# Predictions of a model fitted to DFT for materials that may not exist (not calculations)

ML-r2SCAN+rVV10 with HSE06 band edges run on Sc2Se3 (Fddd), Mn on Sc's site (remark: further charges may be stable) finished: trap depth Ec − Et (0/-) = 0.89 eV
ML-r2SCAN with HSE06 band edges run on AgGaS2 (Pna21), As on S's site (remark: further charges may be stable) finished: trap depth Ec − Et (0/-) = 1.18 eV
ML-r2SCAN+rVV10 with HSE06 band edges run on Sr3As4 (Fdd2), Te on As's site (remark: further charges may be stable) finished: trap depth Ec − Et (0/-) = 0.34 eV
ML-hybrid DFT (HSE06) run on gallium nitride (P6_3mc), Fe at the Ga position (remark: further charges may be stable) finished: trap depth Ec − Et (0/-) = 0.39 eV